# Approximate values from a learned model

| compound | symmetry | case | theory | remark | result |
|---|---|---|---|---|---|
| Sr-Ni-Fe-Zn compound Sr₅NiFe₃Zn | Cmc2₁, #36 | - | ML-r²SCAN | - | total density of states (TDOS) at EF 0.63 per eV per atom |
| cobalt gold germanide Co₂AuGe | Pmm2, #25 | - | ML-r²SCAN | - | hyperbolic spectral bandwidth Δ(ħω) 0.000 eV |
| cesium zinc titanium selenide Cs₂ZnTiSe₄ | Fddd, #70 | - | ML-r2SCAN+rVV10 | - | density-of-states mass md* for holes 3.57 m_0 |
| calcium copper silicide CaCu₃Si₂ | C2/m, #12 | - | ML-r²SCAN | - | small-sphere absorption in water over the 700–1350 nm range 5.50 μm²/μm³ |
| non-crystalline Zn₁₉.₆In₁₄W₆.₄O₅₉.₉ | - | - | ML-r2SCAN+rVV10 | a learned potential made the glass | average coordination number of the cations 4.95 |
| cubic PrMg(110) on a tetragonal InGaAs₂(100) [zincblende (110)] substrate | - | - | ML-r2SCAN+rVV10 | - | shortest interfacial contact distance 2.71 Å |
| calcium aluminum antimonide Ca₃AlSb₃ | Pnma, #62 | - | ML-r2SCAN+rVV10 | - | Pugh's ductility index (B/G) 1.60 |
| beryllium zinc sulfide BeZnS₂ | I-42d, #122 | - | ML-r2SCAN+rVV10 and r2SCAN | - | highest longitudinal-optic (LO) polar mode frequency 600 cm^-1 |
| holmium ytterbium sulfide HoYbS₃ | Cmcm, #63 | - | ML-r²SCAN | 4f levels left out | estimated minimum vertical gap between the valence and conduction bands 0.17 eV |
| C₁₈H₁₀Ca₂CuSe₁₄ | P-1, #2 | - | ML-r2SCAN+rVV10 | - | estimated V(∂Eg^dir/∂V) 0.27 eV |
| hafnium scandium molybdenum nitride Hf₈ScMoN₇ | Pmma, #51 | - | ML-r²SCAN | - | 44 component of the elastic stiffness tensor in Voigt notation 141.0 GPa |
| Nb3InN | Pm-3m | neutral In vacancy, In-rich | ML-r2SCAN+rVV10 | - | formation energy of the unrelaxed defect 2.79 eV |